These calculated values have been blurred a little, so none is exact

Calculations on Al migration by the interstitial mechanism in C (space group Fd-3m) (diamond-cubic, charge +1) with approximate r2SCAN yield a 3D migration barrier of 0.26 eV.
With approximate r2SCAN, we obtain for Hf migration by the vacancy mechanism in AlAs (space group F-43m) (zinc-blende, on Al's site, paired with a vacancy of Al, charge -2) a 3D migration barrier of 1.92 eV.
With approximate HSE06, we obtain for aluminum hopping between interstitial positions in zincblende ZnSe (triply positive) (remark: In r2SCAN a form with the displaced host atom further from the guest, or the host further rearranged, lies up to 0.2 eV below the lowest compact form) a 3D migration barrier of 1.25 eV.
Calculations on carbon hopping between interstitial positions in bixbyite Y₂O₃ (doubly negative) with approximate r2SCAN yield a ΔEm ([0 1 0] direction) of 1.76 eV.
With approximate r2SCAN, we obtain for sulfur hopping between interstitial positions in zincblende CdTe (net charge 0) (remark: The final single points moved r2SCAN's barrier by +0.14 eV, so it depends on the k-points, or on which electronic state a run finds) a 3D migration barrier of 0.42 eV.
Calculations on sodium hopping between interstitial positions in zincblende BN (singly positive) with approximate r2SCAN yield a 3D migration barrier of 2.35 eV.
Calculations on sulfur hopping between interstitial positions in zircon-type ZrSiO₄ (doubly negative) with approximate r2SCAN (remark: In r2SCAN a form with the displaced host atom further from the guest, or the host further rearranged, lies up to 0.7 eV below the lowest compact form) yield a ΔEm ([0 0 1] direction) of 0.59 eV.
Calculations on oxygen-vacancy-assisted migration of oxygen-site carbon in tetragonal SnO (net charge 0) with approximate HSE06 yield a migration barrier within the (0 0 1) plane of 1.39 eV.
With approximate r2SCAN, we obtain for Zn migration by the interstitial mechanism in HfSiO4 (space group I41/amd) (zircon-type, charge +2) a ΔEm ([0 0 1] direction) of 0.05 eV.
With approximate r2SCAN, we obtain for palladium hopping between interstitial positions in hexagonal La₂O₃ (net charge 0) a migration barrier within the (0 0 1) plane of 0.38 eV.
Calculations on Sn migration by the interstitial mechanism in CaF2 (space group Fm-3m) (fluorite-type, charge 0) with approximate r2SCAN (remark: r2SCAN's barrier changed by -0.34 eV from the smaller supercell to the larger, so it may not be converged in the cell's size) yield a 3D migration barrier of 1.11 eV.
Calculations on sulfur-vacancy-assisted migration of sulfur-site nitrogen in zincblende ZnS (singly negative) with approximate r2SCAN (remark: The lowest form's or the saddle's largest moves, in the smaller cell and then in HSE06, add up to over 0.8 Å, so HSE06's value is less sure) yield a 3D migration barrier of 3.15 eV.